Machine-learning estimates, not calculations

{"formula": "polar orthorhombic HfO2", "case": "substitutional Li on the Hf sublattice next to an extra, interstitial N atom", "xc": "estimated HSE06", "remark": "shallow levels aren't counted", "0/-1 ionization level above the VBM [eV]": 2.16}